* Pd (001)/TaSi₂ (112̄1): ML-r²SCAN+rVV10 (remark: this method failed a lab check) work of separation 4.67 J/m²
* film of crystalline Y₃PdN₄ on a-Al₂O₃: ML-r²SCAN (remark: a learned potential made the glass; this method failed a lab check) effective work function 3.76 eV